Predictions of a model fitted to DFT for real and hypothetical materials.

Within ML-r2SCAN, the Ag host with F solute at T = 750 K is found to have a free energy of solute segregation to grain boundaries of -0.59 eV.
Within ML-r2SCAN, Tl3Lu (No. 221) is found to have a K0 of 55 GPa.
P_Se in CdAg2GeTe3Se (No. 8) was studied in ML-HSE06 (remark: further charges may be stable), where its trap level Et − Ev (1+/0) equals 0.01 eV.
Within ML-r²SCAN with HSE06's shift, amorphous Zr54Si28La18 oxynitride with 47% N (remark: a learned potential made the glass; this method failed a lab check) is found to have a predicted Tauc-plot optical bandgap of 3.42 eV.
Within ML-r²SCAN+rVV10, fcc Pt(110)/proustite Ag3AsS3(11-20) (remark: this method failed a lab check) is found to have a W_sep of 2.24 J/m².
Within ML-r2SCAN, In23.8Al10.1Si5.1O61 glass (remark: a learned potential made the glass) is found to have an εs of 12.4.
Si29.9Nb3O67.2 glass was studied in ML-r²SCAN+rVV10 (remark: a learned potential made the glass), where its Young's modulus equals 64 GPa.
the Ga0.9375In0.0625As/In0.1875Al0.3125Ga0.5As interface, (110) orientation, at the in-plane lattice constant of GaAs was studied in ML-HSE06 + spin-orbit coupling (remark: this method failed a lab check), where its valence band lineup (In0.0625Ga0.9375As measured from In0.1875Al0.3125Ga0.5As) equals 0.10 eV.